Values estimated by a neural network for possibly hypothetical materials (not calculations).

We ran ML-r²SCAN+rVV10 on amorphous C58H42 at 2.129 g/cm³ (remark: a learned potential made the glass) and found that its formation energy is 0.20 eV/atom.

We ran ML-r2SCAN on amorphous Cu50Ca33Si17 oxide (remark: a learned potential made the glass) and found that its static dielectric constant is 11.4.